Machine-learning estimates, not calculations

Q: What does ML-r2SCAN+rVV10 give for Cr2AlC(0001) (P63/mmc) on top of Li(110) (Im-3m)?
A: The ideal work of separation is 2.19 J m-2.